Estimated by a model fitted to DFT

Formula, Space group, Case, Functional, Remark, Result
wurtzite AlN, -, Br on N's site next to O on N's site, surrogate HSE06, -, "complex binding energy, Br_N(0) + O_N(-1) → Br_N–O_N(-1) 0.99 eV"
In2O3, -, "Te on the O site paired with a O vacancy in the +2 charge state, bixbyite", ML-HSE06, -, activation energy for migration 2.69 eV
monoclinic HfO2, -, nearest-neighbour configuration of the Mn_Hf substitutional defect and the Be-on-Hf substitution, ML-HSE06, -, binding energy for all-neutral constituents 0.98 eV
α-quartz SiO2, P3221, complex of Ag on the Si site and Al on the Si site, ML-HSE06, -, reaction energy gain for Ag_Si(-3) + Al_Si(-1) → Ag_Si–Al_Si(-4) -2.16 eV
monoclinic ZrO2, P21/c, Hf on the Zr site beside Cl in place of one O atom, ML-predicted HSE06, shallow levels aren't counted, transition level for 0/-1 relative to the VBM 5.03 eV
zinc-blende SiGe, F-43m, "B on the Ge sublattice next to Li occupying one Si site, an ordered alloy", ML-HSE06, shallow levels aren't counted, -2/-3 charge-state transition energy above the VBM 0.89 eV
ZrSiO4, I41/amd, "niobium migration by the interstitial mechanism, zircon-type, charge +1", surrogate HSE06, -, migration enthalpy 0.51 eV
wurtzite GaN, -, Hf_Ga-N_i pair, ML-predicted HSE06, -, "binding energy, neutral complex from neutral partners 2.07 eV"